Machine-learned estimates follow: all values approximate what the named method would give, and none is a calculation or measurement. Some random noise has been added.

As for the nearest-neighbour configuration of Y at a site normally held by Si and a single Cr interstitial in Si (Fd-3m), the complex binding energy (sum of the two neutral formation energies minus that of the neutral pair) with ML-predicted HSE06 comes out at about 2.4 eV.
With the ML-predicted HSE06 functional, the binding energy (drop in energy from two distant neutral defects to one neutral pair) for the nearest-neighbour configuration of the Cu_Si substitutional defect and substitutional As on the Si site in SiGe (F-43m) works out to 1.3 eV.
Applied to the Hf_Ge substitutional defect as a nearest neighbour of one B atom in an interstitial position in SiGe, ordered as zinc blende (the real alloy is random), ML-predicted HSE06 gives the defect-pair binding energy (all species neutral, positive for attraction) as 3.8 eV.
The predicted interstitial detachment energy (cost of moving the added interstitial far from the cluster, all species neutral) for one Cr atom in an interstitial position attached to a single C2V defect in Ge (Fd-3m), using ML-predicted HSE06, is 4.24 eV.
The ML-predicted HSE06 value of the trap binding energy (last interstitial only, all species neutral, positive if trapped) for a vacant site bordered by three As in substitutional positions in silicon after capturing an extra Cr atom between lattice sites is 1.98 eV.
ML-predicted HSE06 puts the neutral complex binding energy for a pair of adjacent defects in SiGe (F-43m) comprising Pt occupying one Si site and the Sc-on-Si substitution at 0.9 eV.
[ML-predicted HSE06] The binding energy of the added interstitial for a single Mo interstitial held at a dopant-vacancy complex of composition C2V in germanium (remark: all defects neutral) is 4.79 eV.
The ML-predicted HSE06 number for the cluster binding energy (isolated neutral vacancy and dopants minus the neutral cluster) of a monovacancy with two P and one In substituted in its first shell in silicon is 5.3 eV.
For the first-neighbour pair formed by Cd on the Si sublattice and Sn on the Ge sublattice in SiGe, the neutral binding energy (referenced to the two isolated neutral defects, positive if pairing is favoured) expected from ML-predicted HSE06 is about 0.1 eV.
Applied to the Ge2V cluster in silicon with an extra Ni atom between lattice sites attached, ML-predicted HSE06 gives the attachment energy (one extra neutral interstitial joining a neutral cluster, positive if bound) as about 3.8 eV.
The predicted total association energy (energy released when the vacancy and all dopants come together, all species neutral) for the Be3V complex in Ge (Fd-3m), using ML-predicted HSE06, is 1.9 eV.
For a system consisting of an extra Na atom between lattice sites directly beside As occupying one Si site in Si (Fd-3m) (remark: all defects neutral), the ML-predicted HSE06 pair binding energy is 0.2 eV.
Property: defect binding energy (pair and separate parts all uncharged, positive means bound); system: germanium containing the Ta_i defect and the Li-on-Ge substitution as nearest neighbours; ML-predicted HSE06 value: 2.65 eV.
Using ML-predicted HSE06, we find that the trapping energy (energy released when the neutral cluster binds one more neutral interstitial) for the Li_i defect trapped by a vacancy decorated with two Bi on adjacent substitutional sites in germanium is 1.1 eV.
If ML-predicted HSE06 is used for an extra Hf atom between lattice sites attached to a cluster of two N substituted next to a vacancy in Si (Fd-3m), the resulting interstitial trapping energy (energy before capture minus energy after, neutral charge states throughout) is 3.3 eV.
If ML-predicted HSE06 is used for Fe at an interstitial site held at a complex of one vacancy and two Mg on adjoining lattice sites in Si (Fd-3m), the resulting interstitial detachment energy (cost of moving the added interstitial far from the cluster, all species neutral) is 2.0 eV.
The ML-predicted HSE06 prediction for the incremental binding energy (separate cluster and interstitial minus the combined complex, all neutral) of an extra Mo atom between lattice sites trapped by a vacant site bordered by two Al in substitutional positions in silicon is about 2.4 eV.
